| Formula | Space group | Theory | Result |
|---|---|---|---|
| ReW₄ | Fmmm | ML-r²SCAN | C44 171 GPa |
| AgCaNF | P4/nmm | ML-r²SCAN | ε_2^inter(0.5 eV) 7 |
| TcRb₂BrCl₅ | I4mm | ML-r2SCAN+rVV10 shifted to the HSE06 gap | V_d 14 |
| W₄S₉O₃ | R3c | ML-GW (G0W0 from r2SCAN) | predicted lowest direct energy gap with spin–orbit effects 2.3 eV |
| ZnLiKO₂ | I4̄m2 | ML-r2SCAN + SOC | electronic band gap at the r2SCAN+SOC level 3.0 eV |
| GaZnBTe₄ | I4̄ | ML-r2SCAN+rVV10 and r2SCAN | maximum effective transverse piezoelectric stress constant of a clamped thin film 0.12 C m⁻² |
| Ti2Pd2GaSb | I-42d | ML-r²SCAN | effective g_33 along the optimum direction 8 mV m/N |
| MoAlCo4 | F-43m | ML-r²SCAN | ε_2^inter(5 eV) 8.2 |